These calculated values have been blurred a little, so none is exact

{"compound": "alpha-quartz SiO2", "space_group": "P3221", "system": "Zr_Si-S_O", "method": "approximate HSE06 hybrid DFT", "remark": "S_O–Zr_Si(+3) may not be converged; S_O(+2) may not be converged; the host may rearrange around S_O(+2)", "binding energy (positive if they attract) (S_O(+2) + Zr_Si(0) + h⁺ → S_O–Zr_Si(+3)) [eV]": 2.66}
{"compound": "wurtzite GaN", "system": "diffusion of interstitial Na, 1+ charge state", "method": "approximate r2SCAN meta-GGA", "migration barrier (along [0 0 1]) [eV]": 2.33}
{"compound": "tetragonal ZrO2", "system": "diffusion of interstitial Li, 1+ charge state", "method": "approximate r2SCAN meta-GGA", "remark": "The r2SCAN search in the smaller supercell gave a path whose top lies 1.9 eV above this path's highest saddle in that same cell; r2SCAN's barrier changed by +1.64 eV from the smaller supercell to the larger, so it may not be converged in the cell's size; With this defect the whole of the smaller supercell can distort from the tetragonal structure, and fall in r2SCAN by 0.6 eV", "migration barrier (in all three dimensions) [eV]": 2.14}
{"compound": "zinc-blende InP", "space_group": "F-43m", "system": "V_P-Sn_In", "method": "approximate HSE06 hybrid DFT", "binding energy (positive if they attract) (Sn_In(+1) + v_P(+1) → Sn_In–v_P(+2)) [eV]": 0.23}
{"compound": "C", "space_group": "Fd-3m", "system": "P on C's site next to interstitial H", "method": "approximate HSE06 hybrid DFT", "binding energy (positive if they attract) (between neutral defects) [eV]": 3.36}
{"compound": "zinc-blende GaAs", "system": "diffusion of interstitial Sb, 1+ charge state", "method": "approximate r2SCAN meta-GGA", "migration barrier (in all three dimensions) [eV]": 0.48}
{"compound": "4H-SiC", "space_group": "P63mc", "system": "vanadium (V, which isn't a vacancy) on Si's site next to a vacancy of C", "method": "approximate HSE06 hybrid DFT", "binding energy (positive if they attract) (vanadium_Si(0) + v_C(+2) → vanadium_Si–v_C(+2)) [eV]": 0.33}
{"compound": "monoclinic HfO2", "system": "V_O-C_O", "method": "approximate HSE06 hybrid DFT", "binding energy (positive if they attract) (C_O(-2) + v_O(+1) → C_O–v_O(-1)) [eV]": 1.22}
{"compound": "HfZrO4 (hafnium zirconium oxide)", "space_group": "Pc", "system": "V_O-W_Hf, long-range-ordered alloy", "method": "approximate HSE06 hybrid DFT", "remark": "some electrons of W_Hf–v_O(-3) may be the host's own", "transition level below conduction band (-2/-3) [eV]": 0.71}
{"compound": "corundum (Al2O3)", "system": "H_i-Zn_Al", "method": "approximate HSE06 hybrid DFT", "transition level above valence band (+1/0) [eV]": 0.65}
{"compound": "bixbyite Y2O3", "system": "diffusion of interstitial Ta, 5+ charge state", "method": "approximate r2SCAN meta-GGA", "remark": "r2SCAN's barrier changed by -0.42 eV from the smaller supercell to the larger, so it may not be converged in the cell's size; In r2SCAN a form with the displaced host atom further from the guest, or the host further rearranged, lies up to 0.8 eV below the lowest compact form", "migration barrier (in all three dimensions) [eV]": 1.66}
{"compound": "BN", "space_group": "F-43m", "system": "V_B-S_N", "method": "approximate HSE06 hybrid DFT", "transition level above valence band (-1/-2) [eV]": 3.62}
{"compound": "wurtzite AlN", "space_group": "P63mc", "system": "Ge_Al-Be_Al", "method": "approximate HSE06 hybrid DFT", "transition level above valence band (0/-2) [eV]": 5.02}
{"compound": "zircon (ZrSiO4)", "system": "Y_Zr-La_Zr", "method": "approximate HSE06 hybrid DFT", "transition level above valence band (-1/-2) [eV]": 0.52}
{"compound": "rutile SnO2", "system": "Sb_Sn-Ga_Sn", "method": "approximate HSE06 hybrid DFT", "transition level above valence band (+1/0) [eV]": 0.38}
{"compound": "rutile TiO2", "system": "diffusion of interstitial Ca, 2+ charge state", "method": "approximate r2SCAN meta-GGA", "remark": "The test that the top is a first-order saddle didn't settle", "migration barrier (along [0 0 1]) [eV]": 1.36}